# Properties predicted by machine learning (not calculations)

ML-r2SCAN+rVV10 with HSE06 band edges run on trigonal CaZn2P2(10-11) deposited on cubic Cu3VS4(110) finished: valence offset (film less substrate) = 1.0 eV
ML-r2SCAN+rVV10 with HSE06 band edges run on cubic CrN(100) deposited on hexagonal Li3P(10-11) finished: valence offset (film less substrate) = -0.1 eV
ML-r2SCAN+rVV10 with HSE06 band edges run on cubic CaSe(100) deposited on cubic CdTe(110), lattice match 3 finished: valence offset (film less substrate) = -0.4 eV
ML-r2SCAN+rVV10 with HSE06 band edges run on hexagonal Ba4Ta2O9(0001) deposited on cubic Cs2SnCl6(111) finished: valence offset (film less substrate) = 2.6 eV
ML-r2SCAN+rVV10 with HSE06 band edges run on monoclinic Y2SiO5(10-1) deposited on rhombohedral Al2O3(01-12) finished: valence offset (film less substrate) = 0.0 eV
ML-r2SCAN+rVV10 with HSE06 band edges run on cubic Si(100) deposited on cubic CsF(100) finished: valence offset (film less substrate) = 4.2 eV
ML-r2SCAN+rVV10 with HSE06 band edges run on tetragonal SnF4(001) deposited on orthorhombic perovskite YScO3(001), lattice match 2 finished: valence offset (film less substrate) = -3.8 eV
ML-r2SCAN+rVV10 with HSE06 band edges run on Fm-3m MgS(100) on Pn-3m Cu2O(110) finished: valence offset (film less substrate) = -1.1 eV
ML-r2SCAN+rVV10 with HSE06 band edges run on rhombohedral MgCN2(01-12) deposited on tetragonal Sr3Ti2O7(001) finished: valence offset (film less substrate) = -0.1 eV
ML-r2SCAN+rVV10 with HSE06 band edges run on orthorhombic SrZrO3(001) deposited on orthorhombic BaZnF4(110) finished: valence offset (film less substrate) = 1.7 eV
ML-r2SCAN+rVV10 with HSE06 band edges run on rhombohedral NdAlO3(0001) deposited on cubic K2Pt(111) (remark: 4f levels left out) finished: valence offset (film less substrate) = -3.1 eV
ML-r2SCAN+rVV10 with HSE06 band edges run on tetragonal Sr2TiO4(001) deposited on cubic Si(110), lattice match 3 finished: valence offset (film less substrate) = -3.0 eV
ML-r2SCAN+rVV10 with HSE06 band edges run on tetragonal CuInSe2(110) deposited on rhombohedral LaAlO3(01-12) finished: valence offset (film less substrate) = 2.0 eV
ML-r2SCAN+rVV10 with HSE06 band edges run on cubic PbSe(100) deposited on pyrochlore-type La2Zr2O7(110) finished: valence offset (film less substrate) = 2.7 eV
ML-r2SCAN+rVV10 with HSE06 band edges run on P63mc CdSe(10-10) on Fm-3m SnTe(111) finished: valence offset (film less substrate) = -1.6 eV
ML-r2SCAN+rVV10 with HSE06 band edges run on cubic MgAl2O4(100) deposited on tetragonal NbO2(100) finished: valence offset (film less substrate) = -3.6 eV